Surrogate-model predictions

rhombohedral LaCuO2(01-12)/orthorhombic Cu2CdGeS4(010) by ML-r2SCAN+rVV10 -> work of separation per unit area 0.71 J m⁻²
cubic Pd(110)/tetragonal MnPt(001) by ML-r2SCAN+rVV10 -> work of separation per unit area 4.36 J m⁻²
cubic MgAu(100)/cubic NaCl(100) by ML-r2SCAN+rVV10 (remark: this method failed a lab check: work of separation) -> work of separation per unit area 0.34 J m⁻²
hexagonal MoP(0001)/cubic CeO2(110) by ML-r2SCAN+rVV10 (remark: this method failed a lab check: work of separation) -> work of separation per unit area 2.39 J m⁻²
Ir(001) on W2B(101) (CuAl2 structure) by ML-r2SCAN+rVV10 (remark: this method has passed no lab check, and failed one on pairs that react) -> interface separation energy 6.38 J m⁻²
orthorhombic Pt3Ge2(100)/trigonal Sb2Te(0001) by ML-r2SCAN+rVV10 -> work of separation per unit area 1.61 J m⁻²
orthorhombic ScGe2(021)/hexagonal Re(10-11) by ML-r2SCAN+rVV10 -> work of separation per unit area 4.1 J m⁻²
cubic Cr(100)/cubic Ag(100) by ML-r2SCAN+rVV10 -> work of separation per unit area 2.95 J m⁻²
tetragonal Ti2N(110)/cubic InP(110) by ML-r2SCAN+rVV10 (remark: this method failed a lab check: work of separation) -> work of separation per unit area 3.12 J m⁻²
cubic LaBi(100)/cubic TbZn(110) by ML-r2SCAN+rVV10 -> work of separation per unit area 1.47 J m⁻²
P-6m2 MoC(11-20) on I4/mmm TaNi2(112) by ML-r2SCAN+rVV10 -> work of separation per unit area 4.5 J m⁻²
Be(0001) on Nb2C(0001) (anti-CdI2 structure) by ML-r2SCAN+rVV10 (remark: this method has passed no lab check, and failed one on pairs that react) -> interface separation energy 4.5 J m⁻²
P63/mmc Re(0001) on P4/mmm TiAl(001) by ML-r2SCAN+rVV10 -> work of separation per unit area 5.48 J m⁻²
hexagonal Tm(10-11)/hexagonal NbGe2(10-10) by ML-r2SCAN+rVV10 -> work of separation per unit area 3.25 J m⁻²
Al3Sc(111)/BaO-ended cubic perovskite-structured BaTiO3(001) by ML-r2SCAN+rVV10 (remark: this method failed a lab check: a work of adhesion's change between two substrates) -> interface separation energy 0.74 J m⁻²
P-31m Ta2N(10-10) on Pm-3m MgAu(100) by ML-r2SCAN+rVV10 -> work of separation per unit area 2.75 J m⁻²
tetragonal Ba2ZnN2(001)/hexagonal YSF(10-10) by ML-r2SCAN+rVV10 -> work of separation per unit area 0.81 J m⁻²
cubic SrMg(110)/rhombohedral Ni3S2(01-12) by ML-r2SCAN+rVV10 -> work of separation per unit area 2.32 J m⁻²
Cmcm CaAg(010) on P42/mnm MgH2(101) by ML-r2SCAN+rVV10 (remark: this method failed a lab check: work of separation) -> work of separation per unit area 0.88 J m⁻²
cubic VH2(110)/cubic In2O3(110) by ML-r2SCAN+rVV10 (remark: this method failed a lab check: work of separation) -> work of separation per unit area 2.36 J m⁻²
Ca(111)/TiSi2(001) (C49 type) by ML-r2SCAN+rVV10 (remark: this method has passed no lab check, and failed one on pairs that react) -> interface separation energy 1.86 J m⁻²
orthorhombic LaCrO3(001)/orthorhombic LaRhO3(001) by ML-r2SCAN+rVV10 -> work of separation per unit area 3.24 J m⁻²
tetragonal ThSiO4(110)/orthorhombic InGaN2(100) [wurtzite (11-20)] by ML-r2SCAN+rVV10 -> work of separation per unit area 1 J m⁻²
tetragonal InBi(001)/cubic Al(100) by ML-r2SCAN+rVV10 -> work of separation per unit area 0.78 J m⁻²